Surrogate-model predictions for possibly hypothetical materials (not first-principles results)

GaLaTe2 (R-3m), at 300 K by ML-r2SCAN -> isotopically pure lattice thermal conductivity 1.00 W m⁻¹ K⁻¹